Neural-network predictions for known or invented materials (not first-principles results):

## hexagonal BaIrSi2 in P6_3/mmc, no. 194
ML-r2SCAN results
spin-orbit-corrected formation energy per atom: -0.7 eV/atom

## monoclinic B6Nd2O13Zn in P2/c, no. 13, at 300 kelvin
ML-r2SCAN results
anharmonic phonon linewidth as a percentage of phonon frequency (weighted by heat capacity): 1.4

## orthorhombic ordered BaS0.75Se0.25 in Pmmm, no. 47
ML-r2SCAN+rVV10 results
cohesive energy per atom: 5.0 eV/atom

## monoclinic CuFe2O5 in C2/c, no. 15
ML-r2SCAN+U shifted to the HSE06 gap results
photon energy at which the direct absorption coefficient reaches 10 μm⁻¹: 1.6 eV